Estimates for ideal, clean interfaces

compound & theory & remark & work of separation [J/m2] \\
\hline
PtTe$_2$(0001) on top of NaHoS$_2$(0001) & ML-predicted r²SCAN+rVV10 & this method failed a lab check: work of separation & 0.32 \\